Within ML-r2SCAN+rVV10, glassy SiTiBON (26.6 at.% Si, 5.6 at.% Ti, 2.8 at.% B, 57.9 at.% O and 7.2 at.% N) (remark: a learned potential made the glass) is found to have a density of 2.5 g/cm³.